Output of a DFT surrogate for real and hypothetical materials (not first-principles results)

compound; symmetry; theory; R(450 nm) [%]
Hf₄PdRu₃; Pmmm; ML-r2SCAN; 41.9